Rough figures, taken from calculations and perturbed at random

formula, space group, case, theory, remark, result
polar orthorhombic HfO2, Pca21, nearest-neighbour configuration of C occupying one O site and a single C atom replacing O, approximate HSE06, the host may rearrange around C_O–C_O(+6); C_O–C_O(+6) may not be converged; a level of C_O–C_O may be missing, binding energy of the pair in charge state +6 2.19 eV
α-quartz SiO2, -, Ga-on-Si substitution and one Na atom in an interstitial position on neighbouring sites, approximate HSE06, the host may rearrange around Ga_Si–Na_i(-2); Ga_Si–Na_i(-2) may not be converged; some electrons of Ga_Si–Na_i(-2) may be the host's own; the host may rearrange around Na_i(-1), association energy for Ga_Si(-1) + Na_i(-1) → Ga_Si–Na_i(-2) 0.43 eV